Machine-learning estimates, not calculations

Q: What does surrogate r²SCAN give for Ru migration by the vacancy mechanism in ZrN (Fm-3m) (rock-salt, on N's site, paired with a vacancy of N)?
A: The migration barrier is 3.95 eV.

Task: estimate the ML-predicted HSE result for the (S_O + Sn_Zn) complex in ZnO.
Answer: binding energy Eb (isolated defects minus complex) for (S_O–Sn_Zn)• from S_O× + Sn_Zn• -0.08 eV

Q: What does ML-estimated HSE give for the (Mg_Zr + S_O) complex in ordered Hf₀.₅Zr₀.₅O₂ (Pc) (an ordered alloy)?
A: The binding energy Eb (isolated defects minus complex) for neutral pair from neutral constituents is 3.65 eV.

Task: estimate the estimated r²SCAN result for Pt migration by the vacancy mechanism in Ni (Fm-3m) (fcc, on Ni's site, paired with a vacancy of Ni).
Answer: migration barrier 1.43 eV

Q: What does ML-predicted HSE give for the (C_N + Cᵢ) complex in β-Si₃N₄ (remark: shallow levels aren't counted)?
A: The acceptor ionization energy (0/−) is 3.38 eV.

Q: What does ML-r²SCAN give for Sr diffusing interstitially in InP (q = +2)?
A: The migration barrier is 1.35 eV.

Q: What does ML-estimated HSE give for Cl substituting for Si complexed with vanadium substituting for Si in 4H-SiC (remark: shallow levels aren't counted)?
A: The (+/0) CTL above the VBM is 1.75 eV.

Q: What does ML-predicted HSE give for N diffusing interstitially in monoclinic ZrO₂ (q = +1)?
A: The migration barrier is 2.53 eV.

Task: estimate the ML-predicted HSE result for the (Ca_Zn + Va_Zn) complex in zinc-blende ZnS (F4̄3m) (remark: shallow levels aren't counted).
Answer: (+/0) CTL above the VBM 0.17 eV

Q: What does ML-estimated HSE give for the (B_Si + F_N) complex in Si₂N₂O (Cmc2₁)?
A: The binding energy Eb (isolated defects minus complex) for (B_Si–F_N)′′′ from B_Si′ + F_N′′ is -1.61 eV.

Task: estimate the surrogate HSE result for the (Cuᵢ + Niᵢ) complex in baddeleyite-type HfO₂.
Answer: binding energy Eb (isolated defects minus complex) for (Cuᵢ–Niᵢ)••••• from Cuᵢ•• + Niᵢ••• -1.12 eV

Q: What does ML-HSE give for the (Bi_Ge + Feᵢ) complex in Ge (remark: shallow levels aren't counted)?
A: The (2+/+) CTL above the VBM is 0.18 eV.

Q: What does surrogate HSE give for the Cl interstitial complexed with the vanadium interstitial in CuAu-I ordered In₀.₅Ga₀.₅As (P4̄m2) (an ordered alloy)?
A: The binding energy Eb (isolated defects minus complex) for (Clᵢ–vanadiumᵢ)• from Clᵢ′ + vanadiumᵢ•• is 1.04 eV.

Task: estimate the ML-predicted HSE result for the (F_Sb + Cᵢ) complex in GaSb.
Answer: binding energy Eb (isolated defects minus complex) for neutral pair from neutral constituents 1.95 eV

Q: What does surrogate HSE give for the (N_O + Zn_Si) complex in hafnon (HfSiO₄) (remark: shallow levels aren't counted)?
A: The (5+/4+) CTL above the VBM is 0.16 eV.

Q: What does ML-HSE give for Mn on Ga's site next to Y on Ga's site in wurtzite GaN (P63mc)?
A: The binding energy Eb (isolated defects minus complex) for (Mn_Ga–Y_Ga)′ from Mn_Ga′ + Y_Ga× is 0.08 eV.